Estimates from a network trained on simulations (not simulated directly)

With ML-r2SCAN, we obtain for Au2CuB (Cmcm, orthorhombic) a modulus of hydrostatic compression of 150 GPa.
With ML-r2SCAN, we obtain for Sc4CoCu2In (P-31m) a modulus of hydrostatic compression of 88 GPa.
With ML-r2SCAN, we obtain for La2PdAg3As4 (P-4m2, tetragonal) a modulus of hydrostatic compression of 88 GPa.
With ML-r2SCAN, we obtain for BaLu4La5 (P21/m, monoclinic) a modulus of hydrostatic compression of 26 GPa.
Calculations on MgGaMn2 (I4/mmm, tetragonal) with ML-r2SCAN yield a modulus of hydrostatic compression of 66 GPa.
Calculations on GaV2S6 (Cm, monoclinic) with ML-r²SCAN+U yield a modulus of hydrostatic compression of 26 GPa.
With ML-r2SCAN, we obtain for Zr2Pd2InSb (I-42d) a modulus of hydrostatic compression of 126 GPa.
With ML-r2SCAN, we obtain for Ba3YRh8 (R3m, rhombohedral) a modulus of hydrostatic compression of 116 GPa.
With ML-r2SCAN, we obtain for Ca2Zn (P4/mmm, tetragonal) a modulus of hydrostatic compression of 26 GPa.
With ML-r2SCAN, we obtain for Ba2Pd2P3 (C2/m, monoclinic) a modulus of hydrostatic compression of 68 GPa.
With ML-r2SCAN, we obtain for Co5Sb3 (Cmmm, orthorhombic) a modulus of hydrostatic compression of 123 GPa.
Calculations on NbMo2Al4 (I4/mmm, tetragonal) with ML-r2SCAN yield a modulus of hydrostatic compression of 171 GPa.
With ML-r2SCAN, we obtain for BaZnAuP (P4/nmm, tetragonal) a modulus of hydrostatic compression of 55 GPa.
With ML-r2SCAN, we obtain for NaLaCu2F8 (I422, tetragonal) a modulus of hydrostatic compression of 65 GPa.
With ML-r²SCAN+rVV10, we obtain for Ga2S3 (Cm, monoclinic) a modulus of hydrostatic compression of 33 GPa.
Calculations on TiW7 (Im-3m, cubic) with ML-r2SCAN yield a modulus of hydrostatic compression of 292 GPa.
Calculations on Zr2LuFeO6 (Fm-3m) with ML-r²SCAN+U yield a modulus of hydrostatic compression of 178 GPa.
Calculations on Pt2CoSe4 (C2/m, monoclinic) with ML-r2SCAN yield a modulus of hydrostatic compression of 87 GPa.
With ML-r2SCAN, we obtain for La6AgPtRh4 (P3m1, trigonal) a modulus of hydrostatic compression of 67 GPa.
Calculations on La2Ag3Ta (P-1, triclinic) with ML-r2SCAN yield a modulus of hydrostatic compression of 65 GPa.
Calculations on Mg6Nb7ZnNi7Ag47 (Amm2, orthorhombic) with ML-r2SCAN yield a modulus of hydrostatic compression of 112 GPa.
With ML-r2SCAN, we obtain for Sc4Ru2CSn (R-3m) a modulus of hydrostatic compression of 125 GPa.
With ML-r2SCAN, we obtain for NbFeCoGe (Imm2, orthorhombic) a modulus of hydrostatic compression of 200 GPa.
Calculations on Fr2(HF)4(HF2)F (P21/c, monoclinic) with ML-r2SCAN yield a modulus of hydrostatic compression of 17 GPa.
With ML-r2SCAN, we obtain for LaCo3Ge2 (P63/mmc, hexagonal) a modulus of hydrostatic compression of 111 GPa.
With ML-r²SCAN+rVV10, we obtain for Ba9As4Se15 (R3m, rhombohedral) a modulus of hydrostatic compression of 33 GPa.
Calculations on CaIn4V2O12 (P1) with ML-r²SCAN+U yield a modulus of hydrostatic compression of 114 GPa.
Calculations on CuCrSnO6 (I4/mcm, tetragonal) with ML-r2SCAN yield a modulus of hydrostatic compression of 151 GPa.
Calculations on Zn2Fe6Pd5 (C2, monoclinic) with ML-r2SCAN yield a modulus of hydrostatic compression of 161 GPa.
Calculations on Gd3WO6(BO3) (P63, hexagonal) with ML-r2SCAN yield a modulus of hydrostatic compression of 134 GPa.
Calculations on La2MgAg4Cu3 (P-4m2, tetragonal) with ML-r2SCAN yield a modulus of hydrostatic compression of 72 GPa.
With ML-r2SCAN, we obtain for Mn2Ir12W (R3m, rhombohedral) a modulus of hydrostatic compression of 320 GPa.